| formula | symmetry | method | reflectance R(λ_dip) [%] |
|---|---|---|---|
| Ca₂In₃P₂ | C2/m | ML-r2SCAN | 44.8 |
| SmHf₄N₃ | P6₃/mmc | ML-r2SCAN | 43.2 |